These calculated values have been blurred a little, so none is exact.

For a system consisting of V_Sc-mediated Mg_Sc diffusion in bixbyite Sc2O3 (q=-4) (remark: The guest and the vacancy have formal charges of one sign, so they may repel, and be kept together only by the definition), the approximate HSE06 top of the highest hop in which the guest moves is about 1.88 eV.
We report the approximate HSE06 top of the highest hop in which the guest moves for Sn migration by the vacancy mechanism in AlAs (F-43m, zinc-blende, on Al's site, paired with a vacancy of Al, charge -2) as 1.46 eV.
Approximate r²SCAN puts the top of the highest hop in which the guest moves for V_In-mediated Ti_In diffusion in zinc-blende InP (q=-2) at about 1.5 eV.
If you need the top of the highest hop in which the guest moves for V_Ni-mediated Re_Ni diffusion in fcc Ni, approximate r²SCAN gives about 1.93 eV.
Question: For V_La-mediated Be_La diffusion in hexagonal La2O3 (q=-4) (remark: The guest and the vacancy have formal charges of one sign, so they may repel, and be kept together only by the definition), what is the top of the highest hop in which the guest moves in approximate HSE06? Answer: 1.01 eV.
Here the top of the highest hop in which the guest moves for V_Ta-mediated W_Ta diffusion in WC-type TaN is given by approximate r²SCAN as about 1.96 eV.
The short answer is that the approximate r²SCAN top of the highest hop in which the guest moves for Ge migration by the vacancy mechanism in Ru (P63/mmc, hcp, on Ru's site, paired with a vacancy of Ru) is about 0.58 eV.
As for Fe migration by the vacancy mechanism in La2O3 (P-3m1, hexagonal, on La's site, paired with a vacancy of La, charge -3, unpaired electrons: 5), the top of the highest hop in which the guest moves with approximate HSE06 comes out at 0.80 eV.
Within approximate HSE06, the top of the highest hop in which the guest moves for V_O-mediated S_O diffusion in polar orthorhombic HfO2 (q=+2) comes to about 0.27 eV.
Next is V_Mo-mediated Mg_Mo diffusion in bcc Mo, where approximate r²SCAN puts the top of the highest hop in which the guest moves at about 1.40 eV.
For the top of the highest hop in which the guest moves of V_C-mediated N_C diffusion in 4H-SiC (q=+2, unpaired electrons: 1), approximate r²SCAN yields 3.87 eV.
